crystal	symmetry	system	theory	remark	result
Sm3Rh2Ba2	Cmcm	-	ML-r²SCAN	-	average speed of sound 1.6 km s⁻¹
Ag(001) on W-ended W2B(001) (CuAl2 structure)	-	-	ML-r2SCAN+rVV10	this method failed a lab check	work of adhesion W_ad (at most 2γ_metal) 2.6 J m-2
ordered Sr0.5Ca0.5LaCuGe3	I-4m2	-	ML-r²SCAN	-	bulk modulus under hydrostatic loading 69 GPa
BaSrZnP2	Cmc21	-	ML-r2SCAN+rVV10	-	Debye temperature θ_D from the average phonon frequency 297 K
Gd3ZnO	Pm-3m	-	ML-r2SCAN+rVV10	-	ρλ 25 ×10⁻¹⁶ Ω m²
KNdSe2	R-3m	-	ML-r2SCAN+rVV10 and r2SCAN	-	hole polaron stabilization energy 56 meV
Cr2MnGeO6	P21/c	at 300 K	ML-r2SCAN+U	-	median speed of heat-carrying phonons 4.0 km s⁻¹
trimanganese tellurate (Mn3TeO6)	R3	-	ML-r2SCAN+U	-	energy offset of the next same-spin conduction band 1.9 eV
tetragonal Si3Ge(110) [diamond structure (100)]/tetragonal BaTiO3(100) stack	-	-	ML-r2SCAN+rVV10	-	interface dipole potential step ΔV 0.4 eV
MgCoAs2O7	P1	(100)-oriented surface	ML-r2SCAN+U	-	isotropic part of the surface stress tensor (positive for tension) 0.2 N/m
Co4Al3Ge	Im-3m	-	ML-r²SCAN	-	interband imaginary permittivity ε″ at 0.75 eV 18
ordered Ba0.5Sr0.5Tb2NiO5	P-1	-	ML-r2SCAN+U	-	vibrational free energy F_vib at T = 100 K 50 meV atom⁻¹
Ta2ZnNi	Amm2	-	ML-r²SCAN	-	cell volume per atom 15 Å^3/atom
ErCu2Ge2Sb	P3m1	-	ML-r²SCAN	-	average speed of sound 2.4 km s⁻¹
La3Al3P2N	R3m	-	ML-r²SCAN	-	perceptual lightness L* 70
YTiZn4	P6/mmm	-	ML-r²SCAN	-	bulk/shear modulus ratio 1.5